Mg$_{2}$YKSe$_{4}$ (P$\bar{3}$m1, no. 164) | ML-r2SCAN and r2SCAN+rVV10 | ε$_{∞}$: 4.88
Ni$_{3}$K$_{2}$S$_{4}$ (Fddd, no. 70) | ML-r2SCAN | ε$_{∞}$: 6.30
TiAlLaBaO$_{6}$ (R3, no. 146) | ML-HSE06 | ε$_{∞}$: 4.58
In$_{3}$LaO$_{6}$ (P2$_{1}$/c, no. 14) | ML-HSE06 | ε$_{∞}$: 4.22
CeSiNdO5 (P31) | ML-r2SCAN+U and HSE06 | ε$_{∞}$: 3.51
MnCuTlSe$_{2}$ (I$\bar{4}$m2, no. 119) | ML-r2SCAN and r2SCAN+rVV10 | ε$_{∞}$: 9.2
PbP$_{2}$O$_{6}$ (P$\bar{3}$1m, no. 162) | ML-HSE06 | ε$_{∞}$: 3.45
In$_{8}$Bi$_{7}$YO$_{24}$ (P1, no. 1) | ML-HSE06 | ε$_{∞}$: 4.96
In$_{2}$V$_{2}$AlY$_{3}$S$_{14}$ (P$\bar{1}$, no. 2) | ML-r2SCAN and r2SCAN+rVV10 | ε$_{∞}$: 6.49
Hf$_{4}$YO$_{9}$ (P1, no. 1) | ML-r2SCAN and PBEsol+U | ε$_{∞}$: 6.57
GaBaSiH (P$\bar{1}$, no. 2) | ML-r2SCAN | ε$_{∞}$: 13.8
NiFeSb$_{2}$S$_{2}$ (C2/c, no. 15) | ML-r2SCAN | electronic dielectric permittivity ε$_{el}$ (r2SCAN meta-GGA): 26.5
TcHfY$_{6}$Si$_{8}$O$_{28}$ (P1, no. 1) | ML-r2SCANh | ε$_{∞}$: 3.22
V$_{2}$BaF$_{12}$ (C2, no. 5) | ML-HSE06 | ε$_{∞}$: 2.33
CaSr$_{8}$P$_{6}$ (R$\bar{3}$, no. 148) | ML-r2SCAN | ε$_{∞}$: 6.81
AlScBa$_{2}$S$_{5}$ (P$\bar{1}$, no. 2) | ML-r2SCAN and r2SCAN+rVV10 | ε$_{∞}$: 5.03
Th3Nb2P4O21 (P312) | ML-r2SCAN | electronic dielectric permittivity ε$_{el}$ (r2SCAN meta-GGA): 3.35
K$_{2}$N$_{2}$O$_{5}$F$_{2}$ (P$\bar{1}$, no. 2) | ML-r2SCAN | ε$_{∞}$: 2.08
TaSc$_{2}$Ca$_{2}$LiO$_{8}$ (P1, no. 1) | ML-r2SCAN | ε$_{∞}$: 4.07
Ba2Li4Pu2AsBr13 (C2/m, no. 12) | ML-HSE06 | ε$_{∞}$: 3.64
V$_{3}$SnO$_{9}$ (P$\bar{1}$, no. 2) | ML-HSE06 | ε$_{∞}$: 3.91
LiYSe2 (R-3m) | ML-r2SCAN and r2SCAN+rVV10 | ε$_{∞}$: 6.01
CoNi$_{2}$Ge$_{2}$O$_{7}$ (P$\bar{4}$2$_{1}$m, no. 113) | ML-HSE06 | ε$_{∞}$: 3.54
ordered BaZr$_{0.5}$Ti$_{0.5}$N$_{2}$ (P4mm, no. 99) | ML-HSE06 | ε$_{∞}$: 6.57